Rough figures, taken from calculations and perturbed at random.

The approximate r²SCAN result for the upper bound on the migration barrier (in all three dimensions) of Zn migration by the vacancy mechanism in Ga2O3 (C2/m, β-phase, on Ga's site, paired with a vacancy of Ga, charge -4) (remark: The guest and the vacancy have formal charges of one sign, so they may repel, and be kept together only by the definition) is 2.0 eV.
Turning to Fe interstitial migration in bulk 2H-molybdenum(IV) sulfide (P6₃/mmc, neutral charge state, unpaired electrons: 2) (remark: By the program's test, r2SCAN's top is a crossing of two electronic states, and not a smooth saddle; In r2SCAN, at the highest saddle, 1.0 electrons are in levels that lie above the host's conduction edge or under 0.15 eV below it, so they may be the host's, and the defect may not hold this charge there), the approximate r²SCAN upper bound on the migration barrier (in all three dimensions) amounts to 3.1 eV.
Checked the approximate r²SCAN upper bound on the migration barrier (in all three dimensions) for Ti migration by the interstitial mechanism in InGaAs2 (P-4m2, ordered zinc-blende, charge +2, unpaired electrons: 2) and got about 1.02 eV.
Note that the approximate r²SCAN upper bound on the migration barrier (in all three dimensions) for the Ga–vacancy pair moving on the Y sublattice in rhombohedral yttrium oxide fluoride (R3̄m, 3- charge state) is about 3.55 eV.
The approximate r²SCAN functional places the upper bound on the migration barrier (within the (1 0 0) plane) for Y migration by the vacancy mechanism in Ga2O3 (C2/m, β-phase, on Ga's site, paired with a vacancy of Ga, charge -3) (remark: r2SCAN's barrier changed by +0.34 eV from the smaller supercell to the larger, so it may not be converged in the cell's size; In r2SCAN a form with the empty site further from the guest, or the host further rearranged, lies up to 0.2 eV below the lowest compact form) at 2.30 eV.
Note that the approximate r²SCAN upper bound on the migration barrier (in all three dimensions) for F migration by the interstitial mechanism in SiC (P63mc, 4H, charge -1) is 3.88 eV.
Note on Hf migration by the interstitial mechanism in AlN (P63mc, wurtzite, charge +4) (remark: In r2SCAN a form with the displaced host atom further from the guest, or the host further rearranged, lies up to 0.6 eV below the lowest compact form): upper bound on the migration barrier (in all three dimensions) with approximate r²SCAN is 2.5 eV.
The approximate r²SCAN upper bound on the migration barrier (in all three dimensions) for the Nb–vacancy pair moving on the Hf sublattice in polar orthorhombic hafnium dioxide (Pca2₁, 3- charge state) (remark: The r2SCAN search in the smaller supercell gave a path whose top lies 0.3 eV above this path's highest saddle in that same cell) is about 4.7 eV.
The table lists the approximate r²SCAN upper bound on the migration barrier (in all three dimensions) for the In–vacancy pair moving on the Be sublattice in wurtzite beryllium monoxide (P6₃mc, 1- charge state) as 2.16 eV.
What does approximate r²SCAN give for the upper bound on the migration barrier (in all three dimensions) of He interstitial migration in zircon-type ZrSiO₄ (I4₁/amd, neutral charge state)? about 0.43 eV.
The table lists the approximate r²SCAN upper bound on the migration barrier (in all three dimensions) for vanadium migration by the interstitial mechanism in SiC (P63mc, 4H, charge +2, unpaired electrons: 3) as about 3.93 eV.
[approximate r²SCAN] The upper bound on the migration barrier (in all three dimensions) for F interstitial migration in α-quartz silicon(IV) oxide (P3₂21, 1- charge state) is about 0.7 eV.
For Hf interstitial migration in hexagonal lanthanum(III) oxide (P3̄m1, 4+ charge state), the upper bound on the migration barrier (in all three dimensions) expected from approximate r²SCAN is about 2.27 eV.
The entry for P interstitial migration in ordered zinc-blende As₂GaIn (P4̄m2, 1+ charge state) records the approximate r²SCAN upper bound on the migration barrier (in all three dimensions) as about 0.69 eV.
Modelling C migration by the interstitial mechanism in BN (P63/mmc, hexagonal, charge -2) with approximate r²SCAN, one finds that the upper bound on the migration barrier (in all three dimensions) is about 2.2 eV.
With approximate r²SCAN, the upper bound on the migration barrier (in all three dimensions) for the La–vacancy pair moving on the Hf sublattice in monoclinic hafnium dioxide (P2₁/c, 5- charge state) is 4.13 eV.
We report the approximate r²SCAN upper bound on the migration barrier (in all three dimensions) for Li interstitial migration in α-quartz germanium oxide (P3₁21, 1+ charge state) as about 1.16 eV.
According to approximate r²SCAN, the upper bound on the migration barrier (in all three dimensions) for Br interstitial migration in ordered ferroelectric hafnium zirconate (Pc, 1- charge state) (remark: In r2SCAN a form with the displaced host atom further from the guest, or the host further rearranged, lies up to 0.6 eV below the lowest compact form) equals 2.57 eV.
